## amorphous Al–As–Se (5 at.% Al, 9 at.% As and 86 at.% Se)
ML-r2SCAN+D3 results
remark: a learned potential made the glass
estimated band gap (tail states excluded): 1.56 eV

## monoclinic ordered Sr<sub>1.5</sub>Ca<sub>1.5</sub>SnSe<sub>3.5</sub>S<sub>0.5</sub> (Pc)
ML-r²SCAN results
α<sub>V</sub>/3 at 300 K: 14.5 10⁻⁶/K

## amorphous Si-La-Al-O-N (cation ratio Si:La:Al = 76:13:11, N/(N+O) = 0.34)
ML-r2SCAN+rVV10 results
remark: a learned potential made the glass
formation energy: -2.40 eV per atom

## tetragonal Hg1 S4 Sn1 Tl2 (I-42m)
ML-r2SCAN and r2SCAN+rVV10 results
electronic dielectric constant: 7.75

## tetragonal O4 Pd1 Ti1 (I4<sub>1</sub>md)
ML-HSE results
electronic dielectric constant: 8.0

## crystalline NbTaC2 on amorphous HfO2 with 2 O/nm² between them
ML-r²SCAN results
remark: a learned potential made the glass; this method failed a lab check
effective work function: 4.81 eV

## cubic Ba4 Cs3 O12 W1 (Im-3m)
ML-r2SCAN+U results
estimated energy band gap: 0.00 eV

## rhombohedral B6 Ba6 Ca1 O18 Sn1 (R-3)
ML-r²SCAN results
electronic dielectric constant: 3.16

## rhombohedral As2 Hg1 Li4 (R-3m), (0001) slab
ML-r2SCAN+rVV10 results
ionization energy: 3.70 eV

## monoclinic cupric tungstate (CuWO<sub>4</sub>) (C2/c)
ML-r2SCAN+U results
CBM effective mass: 7.4 m_0

## cubic Ag1 Bi4 In3 Mg1 (P-43m)
ML-r2SCAN+rVV10 results
estimated energy band gap: 0.00 eV

## junction between GaAs and In<sub>0.5</sub>Al<sub>0.1875</sub>Ga<sub>0.3125</sub>As, coherently strained to (001)-oriented GaAs
ML-HSE06 + SOC results
remark: this method failed a lab check
VBO (GaAs − In<sub>0.5</sub>Al<sub>0.1875</sub>Ga<sub>0.3125</sub>As): -0.07 eV

## orthorhombic aluminum oxide iodide (AlOI) (Pca2<sub>1</sub>), (320) slab
ML-r2SCAN+rVV10 results
ionization energy: 6.01 eV

## orthorhombic Ac4 Ga1 N5 (Cmc2<sub>1</sub>)
ML-r2SCAN+rVV10 results
CBM effective mass: 0.43 m_0

## amorphous Ga–Sb–Te–S (10 at.% Ga, 11 at.% Sb, 19 at.% Te and 60 at.% S)
an ML model of a learned potential results
density ρ: 3.86 g/cm³

## ErAs/AlN(000-1) Schottky contact
ML-r2SCAN with HSE06 band edges results
remark: this method failed a lab check; 4f levels left out
n-type Schottky barrier: 2.66 eV

## orthorhombic N4 Sr3 W1 (Pmn2<sub>1</sub>), Li atom occupying a Sr lattice site (Li<sub>Sr</sub>), in the growth limit that most favours this defect
ML-r2SCAN with HSE06 band edges results
remark: further charges may be stable
formation energy with the Fermi level at midgap: 1.30 eV

## Pt(O) alloy at 500 K
ML-r²SCAN results
ΔG<sub>seg</sub> at grain boundaries: -0.55 eV

## Sb (R-3m), dilute W solute
ML-r2SCAN+rVV10 results
solution enthalpy referenced to the pure solute element: 3.23 eV

## monoclinic Au3 Hg1 Sr2 (Cm), (100) slab
ML-r2SCAN+rVV10 results
γ<sub>surf</sub>: 0.83 J m-2

## In(101) on CaTiO3(001) (orthorhombic perovskite structure)
ML-r2SCAN+rVV10 results
remark: this method failed a lab check
ideal work of separation (W<sub>sep</sub>): 0.60 J m-2

## K2Rb2Mg2Te3O (Cm)
ML-r²SCAN results
estimated energy band gap: 2.70 eV

## junction between In<sub>0.625</sub>Ga<sub>0.375</sub>As<sub>0.6875</sub>P<sub>0.3125</sub> and In<sub>0.125</sub>Al<sub>0.625</sub>Ga<sub>0.25</sub>As<sub>0.5</sub>Sb<sub>0.5</sub>, coherently strained to (001)-oriented InP
ML-HSE06 + SOC results
remark: this method failed a lab check
VBO (In<sub>0.625</sub>Ga<sub>0.375</sub>As<sub>0.6875</sub>P<sub>0.3125</sub> − In<sub>0.125</sub>Al<sub>0.625</sub>Ga<sub>0.25</sub>As<sub>0.5</sub>Sb<sub>0.5</sub>): -0.26 eV

## orthorhombic In1 Re1 Rh2 (Cmcm)
ML-r²SCAN results
shear modulus G: 83 GPa